# Values estimated by a neural network

When a-Al$_{0.56}$Pb$_{0.25}$B$_{0.19}$O$_x$ is calculated with ML-r2SCAN with HSE06's shift (remark: a learned potential made the glass; this method failed a lab check), the predicted Tauc optical gap is 4.06 eV.